Estimated by a model fitted to DFT

[estimated r²SCAN+rVV10] Ni2B(110) grown on HoTe(100): work of separation W_sep = 2.51 J m⁻²
[estimated r²SCAN+rVV10] TaNi2(001) grown on SrTiN2(001) (remark: this method failed a lab check: work of separation): work of separation W_sep = 1.45 J m⁻²
[estimated r²SCAN+rVV10] CsCuO(110) grown on Ba5Ta4O15(0001): work of separation W_sep = 0.62 J m⁻²
[estimated r²SCAN+rVV10] Pmmn Cu3Al(100) on Pnma ScAlO3(110) (remark: this method failed a lab check: work of separation): work of separation W_sep = 1.27 J m⁻²
[estimated r²SCAN+rVV10] HoNiSb(110) grown on SnSe(100) [Pnma]: work of separation W_sep = 1.06 J m⁻²
[estimated r²SCAN+rVV10] AuSn4(010) grown on LaSn3(100): work of separation W_sep = 1.38 J m⁻²
[estimated r²SCAN+rVV10] Zr2Se(010) grown on CaSO4(001) (remark: this method failed a lab check: work of separation): work of separation W_sep = 0.76 J m⁻²
[estimated r²SCAN+rVV10] Ti8C5(0001) grown on CaAl4O7(110) (remark: this method failed a lab check: work of separation): work of separation W_sep = 2.45 J m⁻²
[estimated r²SCAN+rVV10] As2Te3(100) grown on TmOI(001): work of separation W_sep = 0.2 J m⁻²
[estimated r²SCAN+rVV10] FeP2(101) grown on MgIn2S4(100): work of separation W_sep = 0.88 J m⁻²
[estimated r²SCAN+rVV10] Ru(0001) grown on YPt3(111): work of separation W_sep = 4.05 J m⁻²
[estimated r²SCAN+rVV10] tetragonal MoO2(001) grown on MnF2(100) (remark: this method failed a lab check: work of separation): work of separation W_sep = 1.38 J m⁻²
[estimated r²SCAN+rVV10] Ir(001) in contact with Mg-ended MgB2(0001) (remark: this method has passed no lab check, and failed one on pairs that react): work of separation W_sep = 4.55 J m⁻²
[estimated r²SCAN+rVV10] Pm-3n Nb3Au(111) on Cmcm Fe3Al2Si4(010): work of separation W_sep = 4.09 J m⁻²
[estimated r²SCAN+rVV10] Im-3m Cs(111) on Pmmn TaNi3(001): work of separation W_sep = 1.01 J m⁻²
[estimated r²SCAN+rVV10] Ni3Sn4(20-1) grown on Fe3Al2Si3(001) (remark: this method failed a lab check: work of separation): work of separation W_sep = 2.87 J m⁻²
[estimated r²SCAN+rVV10] CuAu3(100) grown on LaSF(001) (remark: this method failed a lab check: work of separation): work of separation W_sep = 1.39 J m⁻²
[estimated r²SCAN+rVV10] Cu2SiS3(010) grown on Zr3GeO8(001): work of separation W_sep = 0.92 J m⁻²
[estimated r²SCAN+rVV10] MgAu(111) grown on TiIr3(111): work of separation W_sep = 2.9 J m⁻²
[estimated r²SCAN+rVV10] CaZrO3(100) grown on Si3Ge(110) [diamond structure (100)]: work of separation W_sep = 1.57 J m⁻²
[estimated r²SCAN+rVV10] Ti3AlC(110) grown on Ca2Nb2O7(110) (remark: this method failed a lab check: work of separation): work of separation W_sep = 1.92 J m⁻²
[estimated r²SCAN+rVV10] Pnnm CuSe2(101) on Cmcm VB(010): work of separation W_sep = 3.88 J m⁻²
[estimated r²SCAN+rVV10] NdPt2(111) grown on Te3SeO8(001) (remark: this method failed a lab check: work of separation): work of separation W_sep = 2.85 J m⁻²
[estimated r²SCAN+rVV10] P4/mmm CuAu(101) on P63mc BeO(11-20) (remark: this method failed a lab check: work of separation): work of separation W_sep = 0.69 J m⁻²